* Pb18H15N3O4 (P-1): ML-r2SCAN+rVV10 effective hole mass 1.06 mₑ
* C<sub>5</sub>CuInN<sub>6</sub>O (I4mm): ML-r2SCAN effective hole mass 6.4 mₑ
* NaO<sub>3</sub>Rb<sub>2</sub>Sc (C2/m): ML-r2SCAN effective hole mass 8.6 mₑ
* TiCr2MoO6 (P-1): ML-r2SCAN+U effective hole mass 5.5 mₑ
* H<sub>3</sub>NO<sub>7</sub>P<sub>2</sub>Si (P3): ML-r2SCAN+rVV10 effective hole mass 7.1 mₑ
* Ac<sub>2</sub>GaN<sub>3</sub> (P2<sub>1</sub>/c): ML-r2SCAN+rVV10 effective hole mass 1.54 mₑ
* orthorhombic Tb2SiO5 (No. 62): ML-r2SCAN effective hole mass 2.68 mₑ
* monoclinic CeMnCl6 (No. 13): ML-r2SCAN+U+rVV10 effective hole mass 4.9 mₑ